{"compound": "trigonal Ti6O(0001) on hexagonal Ru(10-10), lattice match 3", "method": "ML-r2SCAN+rVV10", "work function of the film minus that of the substrate [eV]": -0.3}
{"compound": "triclinic Ca14MgAl", "space_group": "P1, No. 1", "method": "ML-r²SCAN", "imaginary dielectric function ε_2 (interband only) at 0.5 eV": 91}
{"compound": "triclinic K4Hf2ZnPBr12", "space_group": "P-1, No. 2", "method": "ML-r2SCAN + SOC", "SOC-induced spin-splitting parameter α (conduction band) [eV Å]": 0.000}
{"compound": "monoclinic Sr2(CN2)Br2", "space_group": "C2/m, No. 12", "system": "calculated at 300 K", "method": "ML-r²SCAN", "lattice contribution to the thermal conductivity [W/m·K]": 3.4}